These calculated values have been blurred a little, so none is exact

[approximate HSE06] bixbyite In2O3, molybdenum in place of one indium atom paired with zirconium on the indium site: binding energy of the +3 complex = -0.56 eV
[approximate HSE06] zinc-blende SiGe (F-43m), nearest-neighbor pair of Sn on the Ge site and P replacing a Ge atom, an ordered alloy (remark: P_Ge–Sn_Ge(+1) can rearrange into a lower defect; Sn_Ge(0) can rearrange into a lower defect): binding energy (positive if they attract) (Fermi level at the valence band's top) = 0.29 eV